Estimated by a model fitted to DFT

ML-predicted HSE run on α-Al2O3 [R-3c], Na on Al's site next to interstitial H (remark: shallow levels aren't counted) finished: (+2/+1) CTL above the VBM = 0.28 eV